Surrogate-model predictions for possibly hypothetical materials (not calculations)

zinc selenide (110)/molybdenum mononitride interface; ML-r2SCAN meta-GGA; interface energy per unit area -2.0 J/m2
CrP2 on GaN(000-1); ML-r2SCAN meta-GGA; interface energy per unit area 1.8 J/m2
germanium(111)/Ni₃Ge interface; ML-r2SCAN meta-GGA; interface energy per unit area 0.8 J/m2
indium arsenide (001)/ZrPd₃ interface; ML-r2SCAN meta-GGA; interface energy per unit area 1.0 J/m2
diamond(110)/YPd₃ interface; ML-r2SCAN meta-GGA; interface energy per unit area 4.4 J/m2
diamond(110)/dizirconium silicide interface; ML-r2SCAN meta-GGA; interface energy per unit area 3.6 J/m2
Ga₂AsP(001)/Nb₃Pt interface; ML-r2SCAN meta-GGA; interface energy per unit area 0.6 J/m2
SiGe(110)/Zr₃Ga₂ interface; ML-r2SCAN meta-GGA; interface energy per unit area -0.1 J/m2
cadmium selenide (0001)/tungsten mononitride interface; ML-r2SCAN meta-GGA; interface energy per unit area -0.7 J/m2
InAlP₂(001)/Nb₃Se₄ interface; ML-r2SCAN meta-GGA; interface energy per unit area 0.7 J/m2
zinc selenide (001)/ruthenium diboride interface; ML-r2SCAN meta-GGA; interface energy per unit area 1.8 J/m2
Y2In on Si(001), with segregated Ir; ML-r2SCAN meta-GGA; interface energy per unit area -0.7 J/m2
LaSi on InAlP2(001); ML-r2SCAN meta-GGA; interface energy per unit area -0.8 J/m2
CuAl on diamond(111); ML-r2SCAN meta-GGA; interface energy per unit area 3.2 J/m2
aluminum arsenide (001)/ErAu interface; ML-r2SCAN meta-GGA; interface energy per unit area 0.0 J/m2
AlGaSb₂(001)/barium interface; ML-r2SCAN meta-GGA; interface energy per unit area -2.5 J/m2
InGaP₂(001)/HfRu interface; ML-r2SCAN meta-GGA; interface energy per unit area 0.7 J/m2
HfGe on InAs(001); ML-r2SCAN meta-GGA; interface energy per unit area 0.5 J/m2
indium phosphide (110)/Nb₂AlC interface; ML-r2SCAN meta-GGA; interface energy per unit area 0.3 J/m2
β-Ga₂O₃(100)/sodium interface; ML-r2SCAN meta-GGA; interface energy per unit area -2.3 J/m2
3C-SiC(110)/Pd₃Sn interface; ML-r2SCAN meta-GGA; interface energy per unit area 1.7 J/m2
In₂AsP(110)/osmium interface; ML-r2SCAN meta-GGA; interface energy per unit area 1.6 J/m2
InGaAs₂(001)/NbNi₃ interface; ML-r2SCAN meta-GGA; interface energy per unit area 0.9 J/m2
AlGaSb₂(001)/Y₃Si₅ interface; ML-r2SCAN meta-GGA; interface energy per unit area 0.3 J/m2